GaMoPd (No. 189), (11-21) facet / an ML model of the study of adsorption in HSE06 (starting from r²SCAN's structures) / hybrid-DFT (HSE06) adsorption energy for *O: -1.16 eV
SSe3Zn4 (No. 160), chromium substitutional on zinc (CrZn) / ML-HSE06 (remark: further charges may be stable) / ε(-/0) − Ev: 2.07 eV
Be15Sb6Se4Te8 (No. 62), (100) facet / ML-r²SCAN+rVV10 / ionisation energy: 5.05 eV
Ca5Co5Fe4Mn4O18 (No. 8) / ML-r²SCAN+U / estimated band-gap energy: 1.54 eV
CoF3 (No. 221), (100) facet, from the bulk band edges / ML-HSE06 / ionisation energy: 11.47 eV
fcc Co(110) on cubic CdSe(110) / ML-r²SCAN+rVV10 (remark: this method failed a lab check) / interfacial work of separation: 1.77 J/m2
cubic La2Hf2O7(110)/tetragonal Ca2ZnN2(001) / ML-r²SCAN+rVV10 with HSE06 band edges / VBO (La2Hf2O7 − Ca2ZnN2): -3.23 eV
CH3O4PNi (No. 148) / ML-r²SCAN+rVV10 / shear modulus G: 24.5 GPa